Compound & Space group & Functional & Electron effective mass m* [m0] \\
\hline
triclinic yttrium aluminum vanadium oxide Y$_{16}$Al$_{15}$VO$_{48}$ & P$\bar{1}$ & ML-r²SCAN & 20.5 \\